Learned estimates of DFT results (not simulated directly).

Formula  Symmetry  System  Functional  Formation energy of a close antisite pair [eV]
Al2MnBe16  R3m  Be–Mn antisite pair, charge: 0  ML-r²SCAN  0.03